{"compound": "Zn6SnO8", "space_group": "Fm-3m, #225", "system": "at 300 kelvin", "method": "ML-r2SCAN+U", "isotopically pure lattice thermal conductivity [W/m·K]": 4}
{"compound": "(100) CuHfF6 surface", "space_group": "P-1, #2", "system": "from the bulk band edges", "method": "ML-HSE06", "ionization potential (IP) [eV]": 9.8}
{"compound": "tetragonal NbAs(101) deposited on orthorhombic RuB2(100)", "method": "ML-r2SCAN+rVV10", "remark": "this method failed a lab check", "work per unit area to separate the interface into two free surfaces [J/m^2]": 3.1}
{"compound": "Cs2Pu2MgCuTe6", "space_group": "P4bm, #100", "method": "ML-r2SCAN+rVV10", "predicted band gap [eV]": 0.0}
{"compound": "NbSeP", "space_group": "C2/m", "system": "neutral Nb vacancy, Nb-rich", "method": "ML-r2SCAN", "energy of formation [eV]": 3.8}
{"compound": "ordered BaMg0.5Zn0.5", "space_group": "Cmcm, #63", "method": "ML-r2SCAN", "predicted band gap [eV]": 0.0}
{"compound": "Re3Os6I5Cl16", "space_group": "P-1", "system": "(01-1) surface", "method": "ML-r2SCAN+rVV10", "γ_surf [J/m^2]": 0.2}
{"compound": "glassy Hf0.42P0.4Si0.18O2.2", "method": "ML-r2SCAN+rVV10", "remark": "a learned potential made the glass", "tensile modulus [GPa]": 75}
{"compound": "V2Be3Si", "space_group": "P6_3/mmc, #194", "method": "ML-r2SCAN", "shear elastic modulus [GPa]": 172}
{"compound": "Zn3Ga29Ni8Hg10Rh8", "space_group": "R3m", "system": "(21-31) surface", "method": "ML-r2SCAN", "DFT-r2SCAN adsorption energy of atomic hydrogen [eV]": -0.3}
{"compound": "amorphous Ta40In25Te35", "method": "ML-r2SCAN+rVV10", "remark": "a learned potential made the glass", "density ρ [g/cm3]": 9.5}
{"compound": "rhombohedral CuInO2(01-12)/rhombohedral RbDyO2(0001) heterojunction", "method": "ML-r2SCAN+rVV10 with HSE06 band edges", "remark": "4f levels left out", "ΔEv (CuInO2 relative to RbDyO2) [eV]": -1.1}
{"compound": "a-Al0.5Mg0.5O0.76N0.33 in contact with ML MoTe2", "method": "ML-r2SCAN with hybrid band edges", "remark": "a learned potential made the glass; this method failed a lab check", "CBO (Al0.5Mg0.5O0.76N0.33 relative to MoTe2) [eV]": 1.8}
{"compound": "tetragonal ZrSiSe(001) deposited on cubic Si(100)", "method": "ML-r2SCAN+rVV10", "remark": "this method failed a lab check", "work per unit area to separate the interface into two free surfaces [J/m^2]": 0.7}
{"compound": "CoTl2Se4 (2L)", "method": "ML-r2SCAN+rVV10", "remark": "this method failed a lab check", "energy per unit area required to separate the layers [J/m^2]": 0.36}
{"compound": "BaMn2As2", "space_group": "I4/mmm", "method": "ML-PBEsol+U", "remark": "without LO-TO splitting", "maximum zone-center phonon frequency (no LO-TO splitting) [1/cm]": 237}